Estimates, from a fitted model

# ML-estimated band gap [electronvolts]; ML-estimated highest zone-centre phonon frequency [cm-1]; ML-estimated volume modulus [GPa]; ML-estimated hardness [HV]
Cs2AlAs2: 1.4 390 18 180
Sr1.84La0.16FeSbO6: 2.3 750 160 900
Ca3Be6MoAs8: 0.70 550 75 553
Sm0.97Ho0.03VO4 (#141): 3.7 880 120 612
SrNb0.75V0.25O2N: 1.9 890 140 900
ordered Rb1.5Na0.5O3 (#220): 2.1 930 29 160
Fe2P4Se13: 1.5 460 24 180
Ag0.32Bi1.96As0.04Se3: 0.61 180 43 110
Li7Nd4AsW6O24: 2.4 880 110 632
Ga0.19In1.81Se3: 1.8 260 34 200
Ge0.1Al0.9BS3 (R-3c): 3.1 910 56 430
Ga1.1In0.9Se3: 2.2 280 37 300
La0.8Pr0.2H3: 2.0 1600 67 470
Cs2AgEu0.44Sb0.56Br6: 1.9 200 20 100
Cs0.16Rb1.84OsBr6 (#225): 1.6 240 13 90
Ag3SeBr: 0.8 200 44 49
Br8Cd3Rb2: 3.8 200 15 41
Ge0.25O2Si0.75: 7.3 1200 45 1000
RbKHfS3: 2.6 370 26 150
Ga(CuSe)3: 1.2 250 59 240
Sr2Zn0.8Cu0.2O2Cl2: 2.8 560 60 340
Sr2CaPd3O6: 1.3 610 110 710
BaNaCaH3: 3.1 770 25 200
EuAgGeO4: 3.0 780 100 586